Surrogate-model predictions

When Li on Hf's site next to N on O's site in monoclinic HfO2 (space group P21/c) is calculated with surrogate hybrid DFT (HSE06), the binding energy (positive if they attract) (Li_Hf(-1) + N_O(+1) → Li_Hf–N_O(0)) is 3.47 eV.

When the complex formed by Cl on the C site and Co on the C site in 4H-SiC is calculated with ML-predicted hybrid DFT (HSE06), the binding energy (positive if they attract) (Cl_C(+2) + Co_C(-1) → Cl_C–Co_C(+1)) is 1.29 eV.